| Compound | Symmetry | System | Functional | Remark | Result |
|---|---|---|---|---|---|
| orthorhombic CaB₂O₄ (101) with a cubic NiSi₂ (111) overlayer | - | - | ML-r2SCAN+rVV10 | this method failed a lab check | work of separation W_sep 0.6 J m⁻² |
| cubic ScNiSb (100) with an orthorhombic NiSi (011) overlayer | - | - | ML-r2SCAN+rVV10 | this method failed a lab check | work of separation W_sep 2.6 J m⁻² |
| amorphous Sb15Ge4S53Se28 | - | - | ML-r2SCAN+rVV10 | a learned potential made the glass | Young's modulus E 14 GPa |
| NiTaV2O6 | P1 | - | ML-r2SCAN+U | without LO-TO splitting | top zone-centre optical mode 718 cm-1 |
| TiSrN₂ | P4/nmm, #129 | Bi replacing Ti, growth conditions giving the lowest defect formation energy | ML-r2SCAN with HSE06 band edges | further charges may be stable | defect formation energy E^f for a mid-gap Fermi level 2.5 eV |
| ZnKRbS₂ | Cmme, #67 | - | ML-HSE06 hybrid DFT | - | predicted band gap E_g 3.6 eV |
| NaSc4B4O2N | P-62m | - | ML-r2SCAN meta-GGA | - | formation energy per atom -1.8 eV per atom |
| CaTiO3 | Pnma | interstitial H | an ML model of the study of a defect (r2SCAN, against HSE06's band edges) | further charges may be stable | E_f(defect) at E_F = (E_V + E_C)/2 for the most favorable chemical potentials 0.1 eV |
| Zr6PtBi2 | P-62m | (11-21) surface | ML-r2SCAN meta-GGA | - | E_surf 1.5 J m⁻² |
| film of MgLa on InAlAs₂ (001) | - | - | ML-r2SCAN with HSE06 band edges | this method failed a lab check | electron injection barrier 0.1 eV |
| NH₂TeF₅ | C2, #5 | - | ML-HSE06 hybrid DFT | - | high-frequency dielectric constant 2.2 |
| a-S-Hf-Te (38 at.% Hf and 23 at.% Te, balance S) | - | - | ML-r2SCAN meta-GGA | a learned potential made the glass | dielectric constant κ (static) 20 |
| monolayer SnSe2 on Ta(100) | - | - | ML-r2SCAN+rVV10 | - | energy per unit area to separate the interface into unrelaxed slabs 7.1 J m⁻² |
| SiO₂–crystalline Zr₃MoN₄ interface | - | - | ML-r2SCAN meta-GGA | a learned potential made the glass; this method failed a lab check | Φ_m,eff 3.2 eV |
| GaMnAu₂Se₄ | I4̄2m, #121 | - | ML-r2SCAN meta-GGA | - | elastic shear modulus 10 GPa |
| SnO₂ (tin(IV) oxide) | P3₁21, #152 | Pt replacing Sn | ML-HSE06 hybrid DFT | further charges may be stable | charge-state transition level (+/0) referenced to the VBM 1.2 eV |